monoclinic CoFe2O5Si [C2/m, monoclinic] by ML-r2SCAN+U -> vibrational Helmholtz energy A_vib at 298 K 49 meV/atom
Br2O5 [C2] by ML-r2SCAN+rVV10 -> vibrational Helmholtz energy A_vib at 298 K 24 meV/atom
monoclinic Gd2O5Zn2 [Pm, monoclinic] by ML-r²SCAN -> vibrational Helmholtz energy A_vib at 298 K 17 meV/atom
TbNi2PtRh2 [I-42m] by ML-r²SCAN -> vibrational Helmholtz energy A_vib at 298 K -31 meV/atom
Zn4CdCu2Hg2S9 [Cmc21] by ML-r2SCAN+rVV10 -> vibrational Helmholtz energy A_vib at 298 K -22 meV/atom
tetragonal GaGeHg2In3Te9 [I-4, tetragonal] by ML-r2SCAN+rVV10 -> vibrational Helmholtz energy A_vib at 298 K -71 meV/atom
trigonal Cu2Fe3GaS8Y [P3m1, trigonal] by ML-r²SCAN -> vibrational Helmholtz energy A_vib at 298 K -7 meV/atom
tetragonal IrS4Sr2 [I4_1/acd, tetragonal] by ML-r²SCAN -> vibrational Helmholtz energy A_vib at 298 K -19 meV/atom
rhombohedral La2MgO6Si [R-3, rhombohedral] by ML-r²SCAN -> vibrational Helmholtz energy A_vib at 298 K 45 meV/atom
triclinic Cs3PS7Sn [P-1, triclinic] by ML-r2SCAN+rVV10 -> vibrational Helmholtz energy A_vib at 298 K -30 meV/atom
monoclinic CuH4O12Tb2Te2 [P2_1/c, monoclinic] by ML-r²SCAN -> vibrational Helmholtz energy A_vib at 298 K 90 meV/atom
Ca2V3O8 [P-1] by ML-r2SCAN+U -> vibrational Helmholtz energy A_vib at 298 K 47 meV/atom
monoclinic S3Sb4Se3 [Cm, monoclinic] by ML-r2SCAN+rVV10 -> vibrational Helmholtz energy A_vib at 298 K -44 meV/atom
monoclinic Ca2O8Se3 [Cm, monoclinic] by ML-r2SCAN+U -> vibrational Helmholtz energy A_vib at 298 K 29 meV/atom
triclinic BaCaO4 [P-1, triclinic] by ML-r²SCAN -> vibrational Helmholtz energy A_vib at 298 K 15 meV/atom
hexagonal AlO6Tl2Y [P6_3cm, hexagonal] by ML-r²SCAN -> vibrational Helmholtz energy A_vib at 298 K 30 meV/atom
trigonal Ag2InO4Y [P-3m1, trigonal] by ML-r²SCAN -> vibrational Helmholtz energy A_vib at 298 K 10 meV/atom
CsCrP7H17 [P1] by ML-r2SCAN+rVV10 -> vibrational Helmholtz energy A_vib at 298 K 146 meV/atom
Na3Ca6Y3Te8S4 [I-4m2] by ML-r²SCAN -> vibrational Helmholtz energy A_vib at 298 K -36 meV/atom
tetragonal Cs3H5Pt [P4/mbm, tetragonal] by ML-r²SCAN -> vibrational Helmholtz energy A_vib at 298 K 45 meV/atom
monoclinic O12Pb2SiSn4 [P2_1/c, monoclinic] by ML-r²SCAN -> vibrational Helmholtz energy A_vib at 298 K 36 meV/atom
Y2CS [I-42d] by ML-r2SCAN+rVV10 -> vibrational Helmholtz energy A_vib at 298 K 10 meV/atom
monoclinic BaCu5Se4SiTe4 [P2_1/c, monoclinic] by ML-r2SCAN+rVV10 -> vibrational Helmholtz energy A_vib at 298 K -44 meV/atom
RaSnTe2 [R-3m] by ML-r2SCAN+rVV10 -> vibrational Helmholtz energy A_vib at 298 K -88 meV/atom
monoclinic MnS2 [C2/m, monoclinic] by ML-r2SCAN+U -> vibrational Helmholtz energy A_vib at 298 K 11 meV/atom
monoclinic H4MgN2 [P2_1/c, monoclinic] by ML-r²SCAN -> vibrational Helmholtz energy A_vib at 298 K 183 meV/atom
HoS [Fm-3m] by ML-r²SCAN -> vibrational Helmholtz energy A_vib at 298 K -21 meV/atom
tetragonal CuGeInS4 [I-4, tetragonal] by ML-r²SCAN -> vibrational Helmholtz energy A_vib at 298 K -10 meV/atom
monoclinic F7LaZr [P2_1/c, monoclinic] by ML-r²SCAN -> vibrational Helmholtz energy A_vib at 298 K 5 meV/atom
triclinic Al3Sc4Se12Yb [P1, triclinic] by ML-r²SCAN -> vibrational Helmholtz energy A_vib at 298 K -26 meV/atom
monoclinic Li3Mn3Pd2Pt2Te10 [P2_1, monoclinic] by ML-r²SCAN -> vibrational Helmholtz energy A_vib at 298 K -44 meV/atom
CaMo2PbSe3S3 [C2] by ML-r2SCAN+U -> vibrational Helmholtz energy A_vib at 298 K -18 meV/atom